Estimates for ideal, clean interfaces

TcP3(100) [Pnma] on top of Ga2Se3(010) [Cc] by estimated r2SCAN+rVV10 => W_sep 0.86 J m-2
Ta5Ge3(110) [I4/mcm] on top of Ta3Al2C(110) [P4132] by estimated r2SCAN+rVV10 => W_sep 4.64 J m-2
Sn(110) [I41/amd] on top of TaB(010) [Cmcm] by estimated r2SCAN+rVV10 => W_sep 3.42 J m-2
CuAl2(110) [I4/mcm] on top of VTc(110) [Pm-3m] by estimated r2SCAN+rVV10 => W_sep 3.83 J m-2
TaMoN(001) [P4/nmm] on top of Ca2Sn(100) [Pnma] by estimated r2SCAN+rVV10 (remark: this method failed a lab check: work of separation) => W_sep 0.93 J m-2
Sn(100) [I41/amd] on top of MoO2(10-1) [P21/c] by estimated r2SCAN+rVV10 => W_sep 0.71 J m-2
Mo5Si3(110) [I4/mcm] on top of TiRu(110) [Pm-3m] by estimated r2SCAN+rVV10 => W_sep 4.48 J m-2
I4/mmm Na4OI2(001) on P-3m1 Er2O2Se(0001) by estimated r2SCAN+rVV10 => W_sep 0.26 J m-2
Be(10-10) [P63/mmc] on top of V2O5(001) [P21/m] by estimated r2SCAN+rVV10 (remark: this method failed a lab check: work of separation) => W_sep 1.93 J m-2
RuO2(100) [P42/mnm] on top of CoSi(100) [P213] by estimated r2SCAN+rVV10 => W_sep 2.49 J m-2
Gd2BiO2(001) [I4/mmm] on top of Ni3Se2(10-11) [R32] by estimated r2SCAN+rVV10 => W_sep 2.23 J m-2
Pm-3m LaZn(100) on Fm-3m Pd(111) by estimated r2SCAN+rVV10 => W_sep 4.12 J m-2
SrZn2P2(10-11) [P-3m1] on top of KMgF3(100) [Pm-3m] by estimated r2SCAN+rVV10 => W_sep 0.69 J m-2
MgCN2(11-20) [R-3m] on top of InF3(10-14) [R-3c] by estimated r2SCAN+rVV10 => W_sep 1.6 J m-2
Co(100) [Fm-3m] on top of MoGe2(100) [Pnma] by estimated r2SCAN+rVV10 => W_sep 3.35 J m-2
Dy(10-11) [P63/mmc] on top of PrMg2(111) [Fd-3m] by estimated r2SCAN+rVV10 => W_sep 2.09 J m-2
P63/mmc Tc(0001) on R-3m BaGeF6(01-12) by estimated r2SCAN+rVV10 (remark: this method failed a lab check: work of separation) => W_sep 0.73 J m-2
HfSi(110) [Pnma] on top of GaP(100) [F-43m] by estimated r2SCAN+rVV10 (remark: this method failed a lab check: work of separation) => W_sep 1.91 J m-2
CaF2(110) [Fm-3m] on top of Na2Se(110) [Fm-3m] by estimated r2SCAN+rVV10 => W_sep 0.58 J m-2
FeP2(101) [Pnnm] on top of LiF(100) [Fm-3m] by estimated r2SCAN+rVV10 => W_sep 0.36 J m-2
P6/mmm VB2(10-11) on P4/mmm FePt(100) by estimated r2SCAN+rVV10 => W_sep 4.42 J m-2
Al(110) [Fm-3m] on top of LaRhO3(001) [Pnma] by estimated r2SCAN+rVV10 (remark: this method failed a lab check: work of separation) => W_sep 3.61 J m-2
CoPt(100) [P4/mmm] on top of CuAl(11-2) [C2/m] by estimated r2SCAN+rVV10 => W_sep 4.01 J m-2
P21/m Pt6Si5(001) on P63/mmc C(0001) by estimated r2SCAN+rVV10 => W_sep 0.45 J m-2